# Learned estimates of DFT results for possibly hypothetical materials

Within ML-r²SCAN+rVV10, against HSE06's band edges, an interstitial Co atom (Co(i)) in RbTbS2 (P63/mmc, hexagonal) (remark: 4f levels left out) is found to have a deepest defect level measured from the nearest band edge of 1.3 eV. Within ML-r²SCAN, against HSE06's band edges, an interstitial H atom (H(i)) in Ba2CaO3 (P-3m1, trigonal) is found to have a deepest defect level measured from the nearest band edge of 0.8 eV. Within ML-r²SCAN+rVV10, against HSE06's band edges, interstitial Ni in LiMg2InSe4 (Cm) is found to have a deepest defect level measured from the nearest band edge of 0.7 eV. Within ML-r²SCAN, against HSE06's band edges, a La dopant on a H site (LaH) in Ba2ScHO3 (I4mm, tetragonal) is found to have a deepest defect level measured from the nearest band edge of 1.4 eV. Within ML-r²SCAN+rVV10, against HSE06's band edges, a Si dopant on a Se site (SiSe) in Cd7HgTe4Se4 (F-43m, cubic) is found to have a deepest defect level measured from the nearest band edge of 0.40 eV. Within ML-r²SCAN, against HSE06's band edges, a Be-on-Cd antisite defect (BeCd) in Be2CdGeSe2S2 (C2, monoclinic) is found to have a deepest defect level measured from the nearest band edge of 0.41 eV. A S dopant on a Cl site (SCl) in La2NFCl2 (Ibam, orthorhombic) was studied in ML-r²SCAN, against HSE06's band edges, where its deepest defect level measured from the nearest band edge equals 1.7 eV. Within ML-r²SCAN, against HSE06's band edges, Rh on Cu's site in CsCuSnS3 (P4/mcc) is found to have a deepest defect level measured from the nearest band edge of 0.9 eV.